## TlZr2O2 (R-3)
ML-PBEsol results
bulk resistivity at room temperature: 54 μΩ-cm

## Sc2Al2SbAs3 (I4)
ML-PBEsol with spin–orbit coupling results
bulk resistivity at room temperature: 32.4 μΩ-cm

## Al₄Be₁₆Rh₃Ru (R3m, No. 160)
ML-r2SCAN results
bulk resistivity at room temperature: 20.1 μΩ-cm

## ScFe2P2 (I4/mmm)
ML-PBEsol results
bulk resistivity at room temperature: 20.6 μΩ-cm

## Ag₂CuPd₃ (P-3m1, No. 164)
ML-r2SCAN results
bulk resistivity at room temperature: 3.07 μΩ-cm

## Zr₃LiN₄ (Pm-3m, No. 221)
ML-r2SCAN results
bulk resistivity at room temperature: 19.3 μΩ-cm

## Y₅P₃ (P4/nmm, No. 129)
ML-r2SCAN results
bulk resistivity at room temperature: 56 μΩ-cm

## ZrSe (Pnma, No. 62)
ML-r2SCAN results
bulk resistivity at room temperature: 70 μΩ-cm

## MgZnIn8Ag2 (F-43m)
ML-r2SCAN results
bulk resistivity at room temperature: 17.5 μΩ-cm

## Ga₂Pd₈Si (P4/mmm, No. 123)
ML-PBEsol results
bulk resistivity at room temperature: 17.4 μΩ-cm

## Zn₄AuRh₃ (P4/mmm, No. 123)
ML-r2SCAN results
bulk resistivity at room temperature: 6.1 μΩ-cm

## NpSm₃N₄ (P2/c, No. 13)
ML-r2SCAN results
bulk resistivity at room temperature: 53 μΩ-cm